Machine-learning estimates, not calculations

When a film of tetragonal Ta₂Si(211) on rhombohedral RbNdS₂(10-14) is calculated with surrogate r2SCAN+rVV10 (remark: this method failed a lab check: work of separation), the work per unit area to separate the interface into two free surfaces is 1.18 J/m2.

We ran surrogate r2SCAN+rVV10 on Im-3m Mo(100) on I41/amd ZrSiO4(100) (remark: this method failed a lab check: work of separation) and found that its work per unit area to separate the interface into two free surfaces is 1.56 J/m2.

When Pm-3m SrTiO3(110) on P63/mmc TlInS2(10-12) is calculated with surrogate r2SCAN+rVV10, the work per unit area to separate the interface into two free surfaces is 0.88 J/m2.

When a film of tetragonal Pt₃Ge(211) on hexagonal AlN(10-10) is calculated with surrogate r2SCAN+rVV10 (remark: this method failed a lab check: work of separation), the work per unit area to separate the interface into two free surfaces is 2.51 J/m2.

When Pnma CoB(001) on R-3m RbYS2(0001) is calculated with surrogate r2SCAN+rVV10 (remark: this method failed a lab check: work of separation), the work per unit area to separate the interface into two free surfaces is 0.42 J/m2.

When a film of cubic HfO₂(111) on tetragonal ThSiO₄(100) is calculated with surrogate r2SCAN+rVV10, the work per unit area to separate the interface into two free surfaces is 1.89 J/m2.

When a film of cubic KF(100) on cubic Li₃NbO₄(100) is calculated with surrogate r2SCAN+rVV10, the work per unit area to separate the interface into two free surfaces is 0.46 J/m2.

When a film of hexagonal Nb₃Se₄(10-10) on cubic BaZrO₃(110) is calculated with surrogate r2SCAN+rVV10 (remark: this method failed a lab check: work of separation), the work per unit area to separate the interface into two free surfaces is 1.22 J/m2.

We ran surrogate r2SCAN+rVV10 on a film of cubic InSb(111)A on orthorhombic RuAl₂(001) and found that its work per unit area to separate the interface into two free surfaces is 1.65 J/m2.

We ran surrogate r2SCAN+rVV10 on Fm-3m LuS(100) on Pnma NiSi(111) and found that its work per unit area to separate the interface into two free surfaces is 2.43 J/m2.

We ran surrogate r2SCAN+rVV10 on a film of rhombohedral PtCoO₂(0001) on hexagonal MgTe(11-20) (remark: this method failed a lab check: work of separation) and found that its work per unit area to separate the interface into two free surfaces is 2.59 J/m2.

We ran surrogate r2SCAN+rVV10 on Cmcm NbB(111) on Pa-3 PdSb2(111) and found that its work per unit area to separate the interface into two free surfaces is 2.95 J/m2.

We ran surrogate r2SCAN+rVV10 on a film of cubic ZnSe(110) on orthorhombic AlInN₂(100) [wurtzite (11-20)] and found that its work per unit area to separate the interface into two free surfaces is 1 J/m2.

When P-6m2 MoC(10-10) on Fdd2 Y3Ge5(010) is calculated with surrogate r2SCAN+rVV10, the work per unit area to separate the interface into two free surfaces is 2.72 J/m2.

When a film of cubic LaSe(100) on hexagonal Mo₂GaC(0001) is calculated with surrogate r2SCAN+rVV10, the work per unit area to separate the interface into two free surfaces is 2.24 J/m2.

We ran surrogate r2SCAN+rVV10 on a film of tetragonal BaSe₃(101) on cubic PbS(111) and found that its work per unit area to separate the interface into two free surfaces is 0.5 J/m2.